Compound; Space group; Method; Gap slope with pressure [meV/GPa]
Nb3Mo3Au2O17F9; P21/m; ML-r2SCAN meta-GGA; -13
C₂H₁₄B₂Ga₂; P2₁/c; ML-r2SCAN+rVV10; -48
CaMnF₆; R-3; ML-r2SCAN+U; 0
Li4Si4Hg6Se6O7; P-1; ML-r2SCAN meta-GGA; -15
KLi5Cr3Cl6F8; Cmcm; ML-r2SCAN+U; -5
Cs₃GaGe₂O₇; C2/c; ML-r2SCAN meta-GGA; 105
NiAlTeO6; P42nm; ML-r2SCAN+U; 15
C₁₄H₁₈Au₂I₄N₂; P-1; ML-r2SCAN+rVV10; -92
BaNb₂As₂O₁₁; P-43m; ML-r2SCAN meta-GGA; 33
Cu₂C₅OH₄SBr; Pc; ML-r2SCAN meta-GGA; 24
C₈H₈EuNO₉; P-1; ML-r2SCAN+rVV10; 27
GaP₃N₆; C2/c; ML-r2SCAN+rVV10; 34
In₂TeS₂; P-43m; ML-r2SCAN+rVV10; 37
Na₅Sb(PO₄)₂F₂; P-3; ML-r2SCAN meta-GGA; 33
In₅As₂PSe₃; Pmm2; ML-r2SCAN meta-GGA; 61
Mn3MoO6; P1; ML-r2SCAN+U; -19
Li₃Fe₇O₁₂; P-1; ML-r2SCAN meta-GGA; -13
Cr2V2O7; C2/m; ML-r2SCAN+U; -4
KRhCl3; C2/c; ML-r2SCAN+U+rVV10; -40
ZnInAsSe; Fmmm; ML-r2SCAN meta-GGA; 70
NiPd3O8; R-3m; ML-r2SCAN+rVV10; -18
Ba₈ZnCo₅Te₂O₁₇; P-3; ML-r2SCAN+U; 6
La₃Y₃Mg₄Ga₂S₁₆; R-3m; ML-r2SCAN+rVV10; -5
Ba₂GeO₄; I4/mmm; ML-r2SCAN+U; 60